Learned estimates of DFT results for real and hypothetical materials.

Calculations on ordered TlSbSe0.5S1.5 (space group P-1, no. 2) with ML-DFT (r2SCAN) yield a refractive index of 3.2.
Calculations on Li4MoO5 (space group I4, no. 79) with ML-r2SCAN+U and HSE06 yield a refractive index of 1.9.